Estimates from a network trained on simulations for real and hypothetical materials (not first-principles results)

ML-r2SCAN meta-GGA run on Y2Rh3Ge [R-3m] finished: colour parameter L* = 80.5
ML-r2SCAN meta-GGA run on HfRuPtGa [I-4m2] finished: colour parameter L* = 76.0
ML-r2SCAN meta-GGA run on Ir9Pd [Cmmm] finished: colour parameter L* = 90.2
ML-r2SCAN meta-GGA run on Ca3Pd2Pt7 [R-3m] finished: colour parameter L* = 83.2
ML-r2SCAN+rVV10 run on In4GeTeS2 [Fmm2] finished: colour parameter L* = 70.6
ML-r2SCAN meta-GGA run on LaRuIrAl [F-43m] finished: colour parameter L* = 75.3
ML-r2SCAN meta-GGA run on Ba2CrMg [P4/mmm] finished: colour parameter L* = 75.1
ML-r2SCAN meta-GGA run on MoRh2Pt [I4/mmm] finished: colour parameter L* = 86.4